These notes report only estimates from a machine-learned model of what the named methods would give, not calculations or measurements. Some random noise has been added.

We consider Al(111)/SrF2(110) (fluorite structure) with Cr at 7.1 atoms per nm² between film and substrate (remark: not checked against measurements), for which the ML-predicted r2SCAN separation energy per unit area (after relaxation, impurity kept on the side that minimizes the energy) is 0.10 J/m².
When one Cu atom in place of a host Ge atom paired with the Ag interstitial at nearest-neighbour distance in Ge is treated with ML-predicted HSE06, the binding energy (neutral pair relative to its separate neutral parts, positive if bound) is 1.39 eV.
Our ML-predicted HSE06 estimate of the binding energy (drop in energy from two distant neutral defects to one neutral pair) for As at a site normally held by O and Ca at a site normally held by Sn side by side in rutile SnO2 is about 2.9 eV.
ML-predicted HSE06 puts the neutral-pair binding energy for a defect pair in monolayer WS2 with the Li adatom next to the V_S defect at 1.6 eV.
The short answer is that the ML-predicted HSE06 binding energy (neutral pair relative to its separate neutral parts, positive if bound) for interstitial Mo as a nearest neighbour of a single Ni interstitial in monoclinic HfO2 is 0.0 eV.
Estimated segregation energy (dopant energy at the best interface site minus that inside the semiconductor) for the C interstitial at the interface that Si(111) forms with Ta5Si3 (remark: an idealized interface) (ML-predicted r2SCAN): -2.12 eV.
Applied to the Mg-on-Ge substitution with Sr on the Ge sublattice as its nearest neighbour in germanium, ML-predicted HSE06 gives the pair binding energy (neutral charge states, negative if unbound) as 2.28 eV.
With exchange and correlation described by ML-predicted HSE06, the binding energy (drop in energy from two distant neutral defects to one neutral pair) for the P-on-W substitution next to the S monovacancy in bulk 2H-WS2 is about 1.6 eV.
Modelling the 1NN complex of the O_S substitutional defect with H substituting for S in monolayer MoS2 (remark: all defects neutral) with ML-predicted HSE06, one finds that the pairwise binding energy is about 0.6 eV.
